Estimates for ideal, clean interfaces

surrogate r2SCAN+rVV10 predicts that P63/mmc C(0001) on P6/mmm ThNi2(10-10) has a work of separation of 1.08 J/m².
surrogate r2SCAN+rVV10 predicts that a cubic yttrium sesquicarbide (110)/rhombohedral nickel subsulfide (01$\bar{1}$2) junction has a work of separation of 2.69 J/m².
surrogate r2SCAN+rVV10 gives a cubic TaIr$_{3}$(110)/orthorhombic ruthenium diboride (001) junction a work of separation of 4.54 J/m².
surrogate r2SCAN+rVV10 gives a rhombohedral bismuth selenide (0001)/hexagonal cadmium selenide (10$\bar{1}$0) junction a work of separation of 0.34 J/m².
surrogate r2SCAN+rVV10 gives Pm-3m Ni3Si(100) on P-6m2 MoP(10-10) a work of separation of 4.82 J/m².
surrogate r2SCAN+rVV10 gives a cubic zirconium nitride (100)/triclinic Nb$_{2}$Se$_{9}$(001) junction (remark: this method failed a lab check: work of separation) a work of separation of 1.2 J/m².
surrogate r2SCAN+rVV10 gives a cubic cesium hexafluorogermanate (111)/orthorhombic yttrium scandate (110) junction a work of separation of 0.53 J/m².
surrogate r2SCAN+rVV10 gives Imma BaAg2(112) on Fd-3m YIr2(110) a work of separation of 2.51 J/m².
surrogate r2SCAN+rVV10 gives a cubic Co$_{2}$MnGa(110)/tetragonal copper indium sulfide (110) junction (remark: this method failed a lab check: work of separation) a work of separation of 1.77 J/m².
surrogate r2SCAN+rVV10 gives the interface between aluminum(111) and cobalt monosilicide (110) (remark: this method has passed no lab check, and failed one on pairs that react) a work of separation of 2.3 J/m².
surrogate r2SCAN+rVV10 predicts that the interface between strontium(001) and tetragonal zirconia-type zirconia(101) (remark: this method failed a lab check: a work of adhesion's change between two substrates) has a work of separation of 0.84 J/m².
surrogate r2SCAN+rVV10 gives a hexagonal titanium monoselenide (10$\bar{1}$0)/cubic lithium(100) junction a work of separation of 1.3 J/m².
surrogate r2SCAN+rVV10 predicts that a cubic zinc sulfide (110)/tetragonal lanthanum copper oxysulfide (001) junction has a work of separation of 0.77 J/m².
surrogate r2SCAN+rVV10 predicts that an orthorhombic AlInN$_{2}$(010) [wurtzite (10-10)]/tetragonal barium tungstate (001) junction has a work of separation of 0.88 J/m².
surrogate r2SCAN+rVV10 gives Fm-3m TiC(100) on Cmc21 MoP2(021) a work of separation of 1.77 J/m².
surrogate r2SCAN+rVV10 predicts that an orthorhombic Ca$_{3}$SiO(110)/hexagonal InGaO$_{3}$(10$\bar{1}$0) junction has a work of separation of 1.6 J/m².
surrogate r2SCAN+rVV10 predicts that a hexagonal V$_{2}$GaC(0001)/cubic YRh$_{2}$(110) junction has a work of separation of 4.55 J/m².
surrogate r2SCAN+rVV10 gives an orthorhombic Zr$_{3}$AlN(021)/orthorhombic palladium diselenide (001) junction (remark: this method failed a lab check: work of separation) a work of separation of 2.75 J/m².
surrogate r2SCAN+rVV10 predicts that a cubic tantalum(100)/cubic rubidium oxide (110) junction (remark: this method failed a lab check: work of separation) has a work of separation of 1.65 J/m².
surrogate r2SCAN+rVV10 predicts that Cmcm TaB(010) on P63/mmc Hf2S(10-10) has a work of separation of 3.68 J/m².
surrogate r2SCAN+rVV10 gives a cubic MgCu$_{2}$(100)/hexagonal Nb$_{3}$Se$_{4}$(11$\bar{2}$0) junction a work of separation of 1.16 J/m².
surrogate r2SCAN+rVV10 gives a cubic TbHg(100)/hexagonal titanium aluminum carbide 312 (0001) junction a work of separation of 3.17 J/m².
surrogate r2SCAN+rVV10 gives I4/mmm NbGa3(001) on Pm-3m VRh3(111) a work of separation of 4.18 J/m².
surrogate r2SCAN+rVV10 gives a cubic iridium(100)/cubic YIr$_{2}$(111) junction a work of separation of 4.95 J/m².